- interface of Na0.5Ag0.5NbO3 with KTaO3 grown on SrTiO3(001): an ML model of a dielectric-dependent hybrid + spin-orbit coupling (remark: this method failed a lab check) valence band offset ΔE_v (positive if lower in the second layer) 0.96 eV